Estimates for ideal, clean interfaces

the BeO(10-10) (P63mc)/PdF4(010) (Fdd2) interface was studied in surrogate r2SCAN+rVV10, where its W_sep equals 0.9 J/m2.

Within surrogate r2SCAN+rVV10, the As(0001) (R-3m)/MoO2(10-1) (P21/c) interface is found to have a W_sep of 0.5 J/m2.

Within surrogate r2SCAN+rVV10, the Pb(111)/X2 oxyorthosilicate-structured Y2SiO5(001) interface (remark: this method failed a lab check: a work of adhesion's change between two substrates) is found to have a W_sep of 0.6 J/m2.

the ZrW2(110) (Fd-3m)/WSi2(101) (I4/mmm) interface was studied in surrogate r2SCAN+rVV10, where its W_sep equals 4.8 J/m2.

Within surrogate r2SCAN+rVV10, Pm-3m SmRh(100) on Pm-3m Sc3InN(110) is found to have a W_sep of 3.2 J/m2.

Within surrogate r2SCAN+rVV10, the InAs(110) (F-43m)/AgGaS2(101) (I-42d) interface is found to have a W_sep of 0.8 J/m2.

Within surrogate r2SCAN+rVV10, the Mg3NF3(100) (Pm-3m)/PbZrO3(001) (Pbam) interface is found to have a W_sep of 2.6 J/m2.

Within surrogate r2SCAN+rVV10, the Cu(111) (Fm-3m)/ThN(111) (Fm-3m) interface is found to have a W_sep of 3.2 J/m2.

Within surrogate r2SCAN+rVV10, the PrCd(111) (Pm-3m)/TiAl(110) (P4/mmm) interface is found to have a W_sep of 2.1 J/m2.

the WSi2(001) (I4/mmm)/Rb2SnCl6(100) (Fm-3m) interface was studied in surrogate r2SCAN+rVV10 (remark: this method failed a lab check: work of separation), where its W_sep equals 0.3 J/m2.

Within surrogate r2SCAN+rVV10, the YIr2(100) (Fd-3m)/LaRh2(100) (Fd-3m) interface is found to have a W_sep of 4.5 J/m2.

Within surrogate r2SCAN+rVV10, the WSi2(101) (I4/mmm)/CaMoO4(101) (I41/a) interface (remark: this method failed a lab check: work of separation) is found to have a W_sep of 0.8 J/m2.

Within surrogate r2SCAN+rVV10, the LaRh(010) (Cmcm)/Cr5B3(112) (I4/mcm) interface is found to have a W_sep of 2.7 J/m2.

Within surrogate r2SCAN+rVV10, P21/m MoTe2(001) on P63/mmc Zr2N2S(0001) (remark: this method failed a lab check: work of separation) is found to have a W_sep of 0.6 J/m2.

the Al(100) (Fm-3m)/Ir(111) (Fm-3m) interface was studied in surrogate r2SCAN+rVV10, where its W_sep equals 5.5 J/m2.

Within surrogate r2SCAN+rVV10, I4/mcm Pt3Ge(112) on F-43m ZnS(110) (remark: this method failed a lab check: work of separation) is found to have a W_sep of 1.3 J/m2.